Surrogate-model predictions

ML-HSE06 run on rutile GeO2 in P42/mnm, Ag on Ge's site next to interstitial Li (remark: shallow levels aren't counted) finished: acceptor level (0/-) above E_v = 1.14 eV
ML-HSE06 run on cuprite cuprous oxide in Pn3̄m, #224, In hopping between interstitial positions, q=+3 finished: migration barrier = 0.58 eV
estimated HSE06 run on 4H-silicon carbide in P6₃mc, #186, pair made of a Sb-for-C substitution and an In-for-C substitution finished: binding energy E_b (> 0 is attractive) for In_C²⁺ + Sb_C⁺ -> (In_C–Sb_C)³⁺ = -0.27 eV
ML-predicted HSE06 run on beta-silicon nitride, pair made of a Zr-for-Si substitution and a C-for-N substitution (remark: shallow levels aren't counted) finished: donor level (+/0) above E_v = 1.27 eV
estimated HSE06 run on monoclinic zirconia in P2₁/c, #14, pair made of interstitial O and a B-for-Zr substitution finished: binding energy E_b (> 0 is attractive) for B_Zr⁰ + Oᵢ⁰ -> (B_Zr–Oᵢ)⁰ = 1.3 eV
estimated HSE06 run on cubic boron arsenide in F4̄3m, #216, pair made of H at an interstitial site and a W-for-B substitution finished: binding energy E_b (> 0 is attractive) for W_B²⁺ + Hᵢ⁰ -> (W_B–Hᵢ)²⁺ = 1.7 eV
surrogate HSE06 run on diamond cubic silicon, pair made of Fe at an interstitial site and Bi at a substitutional site finished: binding energy E_b (> 0 is attractive) for E_F = E_v + E_g/2 = -0.13 eV
estimated HSE06 run on monoclinic hafnium oxide, pair made of a P-for-Hf substitution and a C-for-O substitution finished: binding energy E_b (> 0 is attractive) for C_O⁴⁺ + P_Hf⁺ -> (C_O–P_Hf)⁵⁺ = 1.75 eV
ML-predicted HSE06 run on ordered Hf₀.₅Zr₀.₅O₂ in Pc, #7, pair made of a Li-for-Zr substitution and a Ga-for-O substitution, an ordered alloy (remark: shallow levels aren't counted) finished: transition level (5-/6-) above E_v = 5.26 eV
ML-predicted HSE06 run on c-boron nitride, pair made of a Zr-for-B substitution and a Cl-for-N substitution (remark: shallow levels aren't counted) finished: acceptor level (0/-) below E_c = 0.36 eV
surrogate r2SCAN run on zinc-blende ZnTe in F4̄3m, #216, H hopping between interstitial positions, q=-1 finished: migration barrier = 0.81 eV
ML-HSE06 run on cubic gallium arsenide, pair made of a Sn-for-Ga substitution and a Hf-for-Ga substitution finished: binding energy E_b (> 0 is attractive) for Hf_Ga⁺ + Sn_Ga⁺ + 2 e⁻ -> (Hf_Ga–Sn_Ga)⁰ = -0.26 eV
ML-estimated HSE06 run on fluorite calcium fluoride, pair made of a Na-for-Ca substitution and a Cd-for-Ca substitution (remark: shallow levels aren't counted) finished: donor level (+/0) above E_v = 1.05 eV
ML-predicted HSE06 run on wurtzite zinc oxide in P6₃mc, #186, pair made of a F-for-O substitution and a C-for-Zn substitution (remark: shallow levels aren't counted) finished: transition level (3+/+) above E_v = 1.7 eV
ML-predicted HSE06 run on wurtzite aluminum nitride, pair made of a Li-for-Al substitution and a Ga-for-N substitution finished: binding energy E_b (> 0 is attractive) for Ga_N⁰ + Li_Al²⁻ -> (Ga_N–Li_Al)²⁻ = 0.75 eV
ML-predicted HSE06 run on zinc-blende indium phosphide in F4̄3m, #216, pair made of a Zn-for-In substitution and an As-for-In substitution finished: binding energy E_b (> 0 is attractive) for neutral pair from neutral constituents = 1.24 eV
estimated HSE06 run on cubic scandium oxide, pair made of a F-for-O substitution and a Ba-for-Sc substitution finished: binding energy E_b (> 0 is attractive) for neutral pair from neutral constituents = 4.87 eV
ML-estimated HSE06 run on IGZO in P2/m, #10, pair made of a Sr-for-In substitution and a Si-for-Ga substitution, an ordered alloy finished: binding energy E_b (> 0 is attractive) for p-type limit, E_F = E_v = 0.05 eV
estimated HSE06 run on α-quartz silica in P3₂21, #154, pair made of Cu at an interstitial site and a Nb-for-Si substitution (remark: shallow levels aren't counted) finished: double donor level (2+/+) above E_v = 3.23 eV
ML-estimated HSE06 run on zircon-type ZrSiO₄, pair made of an Y-for-Zr substitution and a Cd-for-Zr substitution finished: binding energy E_b (> 0 is attractive) for Cd_Zr⁰ + Y_Zr⁻ -> (Cd_Zr–Y_Zr)⁻ = 0.21 eV
surrogate HSE06 run on rutile tin dioxide in P4₂/mnm, #136, pair made of a Sn-site vacancy and a S-for-O substitution finished: binding energy E_b (> 0 is attractive) for S_O⁰ + V_Sn⁻ -> (S_O–V_Sn)⁻ = 3.92 eV
surrogate HSE06 run on A-lanthanum oxide, pair made of a Re-for-La substitution and a Ge-for-La substitution (remark: shallow levels aren't counted) finished: acceptor level (0/-) above E_v = 3.84 eV
surrogate HSE06 run on CuAu-I ordered InGaAs2 in P-4m2, Si on Ga's site next to Ta on Ga's site, an ordered alloy finished: binding energy E_b (> 0 is attractive) for Si_Ga⁺ + Ta_Ga⁺ -> (Si_Ga–Ta_Ga)²⁺ = -0.24 eV
ML-predicted HSE06 run on hafnon (hafnium silicate), pair made of an Y-for-Si substitution and a F-for-O substitution (remark: shallow levels aren't counted) finished: double donor level (2+/+) above E_v = 0.3 eV